These calculated values have been blurred a little, so none is exact.

The short answer is that the approximate r²SCAN+rVV10 with HSE06 band edges valence offset (film less substrate) for the SiC(100) [F-43m]/LaP(100) [Fm-3m] heterointerface is about -1.5 eV.
Our approximate r²SCAN+rVV10 with HSE06 band edges estimate of the valence offset (film less substrate) for I41/a CaZnF4(001) on Pna21 CdP2(100) is -5.6 eV.
As for the Sr2PdO3(001) [Immm]/Y2Si2O7(110) [C2/m] heterointerface, the valence offset (film less substrate) with approximate r²SCAN+rVV10 with HSE06 band edges comes out at about 2.60 eV.
In approximate r²SCAN+rVV10 with HSE06 band edges, the valence offset (film less substrate) associated with the SiC2N4(100) [Pn-3m]/RuSi(100) [P2_13] heterointerface is -1.40 eV.
The valence offset (film less substrate) that approximate r²SCAN+rVV10 with HSE06 band edges assigns to the CuAlSe2(110) [I-42d]/ZnSe(110) [F-43m] heterointerface is about 0.43 eV.
The approximate r²SCAN+rVV10 with HSE06 band edges result for the valence offset (film less substrate) of I41/a BaMoO4(101) on R3m InSe(0001) is about -1.19 eV.
Turning to Fm-3m Li2Te(110) on Ia-3 Gd2O3(110) (remark: 4f levels left out), the approximate r²SCAN+rVV10 with HSE06 band edges valence offset (film less substrate) amounts to about 2.72 eV.
For C2/c Li3TaO4(001) on R-3m CuCrO2(1-102), the approximate r²SCAN+rVV10 with HSE06 band edges valence offset (film less substrate) is -2.5 eV.
System: the InSb(110) [F-43m]/ZrGeTe4(010) [Cmc2_1] heterointerface; functional: approximate r²SCAN+rVV10 with HSE06 band edges; valence offset (film less substrate): -0.78 eV.
In this work, the valence offset (film less substrate) for the Zn2SnO4(011) [Imma] [spinel (111)]/InVO4(011) [Cmcm] heterointerface at the approximate r²SCAN+rVV10 with HSE06 band edges level is 1.54 eV.
The approximate r²SCAN+rVV10 with HSE06 band edges number for the valence offset (film less substrate) of the Li2AgSb(110) [F-43m]/CuRhO2(10-14) [R-3m] heterointerface is 1.51 eV.
The approximate r²SCAN+rVV10 with HSE06 band edges result for the valence offset (film less substrate) of the GeTe(11-20) [R3m]/TiS3(001) [P2_1/m] heterointerface is about 0.64 eV.
For P3121 Te(10-10) on C2/m As2Te3(201), the valence offset (film less substrate) expected from approximate r²SCAN+rVV10 with HSE06 band edges is about 0.34 eV.
Note on the CaZn2As2(0001) [P-3m1]/C(110) [Fd-3m] heterointerface: valence offset (film less substrate) with approximate r²SCAN+rVV10 with HSE06 band edges is 1.5 eV.
The table lists the approximate r²SCAN+rVV10 with HSE06 band edges valence offset (film less substrate) for R-3m RbSmSe2(10-14) on I-43m Li3NbO4(110) (remark: 4f levels left out) as about 2.35 eV.
